Properties predicted by machine learning for known or invented materials (not first-principles results):

amorphous Ni45Si37Mg18 oxide by ML-r2SCAN with HSE06's shift (remark: a learned potential made the glass; this method failed a lab check) → predicted E$_{Tauc}$ 4.7 eV
monolayer h-BN on Pd(110) by ML-r2SCAN+rVV10 with HSE06 band edges (remark: this method failed a lab check) → E$_{c}$ − E$_{F}$ at the interface 2.7 eV
Ba3Pd3Al in Cmcm, (010) surface by ML-r2SCAN → surface energy 0.4 J/m2
rhombohedral Zr$_{3}$O(10$\bar{1}$1)/tetragonal MgSiAs$_{2}$(100) junction by ML-r2SCAN+rVV10 (remark: this method failed a lab check) → ideal work of separation (W$_{sep}$) 2.9 J/m2